| Compound | Functional | γ_int [J m⁻²] |
|---|---|---|
| Pt2Si/In2AsP(001) | ML-r2SCAN meta-GGA | 0.80 |